Predictions of a model fitted to DFT for possibly hypothetical materials:

When melt-quenched amorphous Si0.51Al0.27B0.22O1.46N0.2 is calculated with ML-r2SCAN meta-GGA (remark: a learned potential made the glass), the static dielectric constant is 4.98.
We ran ML-PBEsol + SOC on TiMoZn6 (C2) and found that its phonon-limited resistivity at 300 K is 40.9 μΩ cm.
When MnCaP2O7 (Fd-3m) is calculated with ML-r2SCAN+U and HSE06, the static dielectric constant is 9.0.
We ran ML-r2SCAN meta-GGA on TiTl2F6 (P21/m) and found that its estimated band gap is 3.89 eV.
We ran ML-r2SCAN+rVV10 on IrSnY3La3 (Pm-3m) and found that its formation energy is -0.51 eV per atom.
When Ga3Si2MoO10 (C2/c) is calculated with ML-r2SCAN meta-GGA, the mean lattice thermal conductivity with one isotope of each element at 300 K by the Boltzmann equation in r2SCAN is 11.1 W/(m K).
When the (001) surface of La2SnO2Se3 (Pnma) (from the bulk band edges) is calculated with ML-r2SCAN meta-GGA, the ionization energy is 5.23 eV.
When AlSiCP (R3) is calculated with ML-r2SCAN meta-GGA, the electronic permittivity by r2SCAN is 8.1.
When Y on Cd's site in Cd5OTe4 (I-4m2) is calculated with ML-HSE06 hybrid DFT (remark: further charges may be stable), the transition level above valence band (+1/0) is 0.90 eV.
We ran ML-r2SCAN meta-GGA on Ca3BaGe2 (Pmc21) (absolute temperature 300 K) and found that its isotopically pure lattice thermal conductivity is 1.17 W/(m K).
When CsPSe2O8 (P212121) is calculated with ML-r2SCAN meta-GGA, the electron effective mass is 3.0 electron masses.
We ran ML-HSE06 + SOC on a Ga0.6875In0.3125As/Ga0.8125Al0.1875As heterostructure, strained to InP (001) (remark: this method failed a lab check) and found that its hole barrier from the first layer into the second is 0.00 eV.
We ran ML-HSE06 + SOC on an InP0.4375As0.5625/AlSb heterostructure, strained to InP (110) (remark: this method failed a lab check) and found that its electron barrier from the first layer into the second is 0.66 eV.
When a GaSb/In0.6875Ga0.3125As0.4375P0.5625 heterostructure, strained to In0.25Al0.75As0.5Sb0.5 (001) is calculated with ML-HSE06 + SOC (remark: this method failed a lab check), the hole barrier from the first layer into the second is 0.76 eV.
We ran ML-r2SCAN meta-GGA on Zr7Ca2O16 (R-3) and found that its mean lattice thermal conductivity with one isotope of each element at 300 K by the Boltzmann equation in r2SCAN is 4.9 W/(m K).
We ran ML-r2SCAN+rVV10 on a two-layer LuOBr slab (remark: this method failed a lab check) and found that its work of separation is 0.272 J/m².
When NiSr2F6 (P-4) is calculated with ML-r2SCAN+U, the electron effective mass is 32 electron masses.
We ran ML-r2SCAN meta-GGA on AlBaSiO4F (P21/c) and found that its formation energy is -3.42 eV per atom.
When amorphous Ta59Mg41 oxide is calculated with ML-r2SCAN meta-GGA (remark: a learned potential made the glass), the static dielectric constant is 15.8.
When the (110) facet of TaK3S4 (I-43m) is calculated with ML-r2SCAN meta-GGA, the surface energy is 0.26 J/m².
We ran ML-r2SCAN+rVV10 with HSE06 band edges on V3Ge(110) on a rhombohedral InSe(0001) substrate (remark: this method failed a lab check) and found that its electron barrier is 0.75 eV.
We ran ML-HSE06 hybrid DFT on Ba7Ge7AtSe15 (P1) and found that its estimated band gap is 1.12 eV.
We ran ML-HSE06 hybrid DFT on CaBaCs2F6 (P4/mmm) and found that its estimated band gap is 8.26 eV.
When a-Fe77Ba15P8 (at.%) is calculated with ML-r2SCAN meta-GGA (remark: a learned potential made the glass), the formation energy is 0.04 eV/atom.